Formula & Method & Remark & Interfacial work of separation [J m⁻²] \\
\hline
Pd$_5$B$_2$(100) on a Zn(0001) substrate & ML-r2SCAN+rVV10 & this method failed a lab check & 2.57 \\
BeSiN$_2$(100) on a TaN(10-10) (P-6m2) substrate & ML-r2SCAN+rVV10 & this method failed a lab check & 1.88 \\